Approximate values from a learned model for known or invented materials (not calculations):

monoclinic Na3Mg2Cr5Cu6O19 (space group C2, monoclinic) was studied in ML-r2SCAN+U, where its formation energy per atom equals -1.8 eV atom⁻¹.

Within ML-DD-r2SCANH with spin-orbit coupling, orthorhombic PbSmO2Cl (space group Cmcm, orthorhombic) (remark: 4f levels left out) is found to have a predicted energy band gap of 4.7 eV.